Estimated by a model fitted to DFT

| Formula | Theory | Work of separation [J/m²] |
|---|---|---|
| KTaO3(110)/RbLuS2(10-14) interface | ML-estimated r2SCAN+rVV10 | 0.69 |